Output of a DFT surrogate for possibly hypothetical materials (not simulated directly)

ML-DFT-r2SCAN run on InP (001)/ZrIr2 interface finished: γ_int = 0.4 J m-2
ML-DFT-r2SCAN run on β-Ga2O3 (100)/ScAu interface finished: γ_int = -4.0 J m-2
ML-DFT-r2SCAN run on Zr2Ag on AlGaN2(0001) finished: γ_int = -0.4 J m-2
ML-DFT-r2SCAN run on Ga2AsSb (001)/AuCu3 interface finished: γ_int = 0.7 J m-2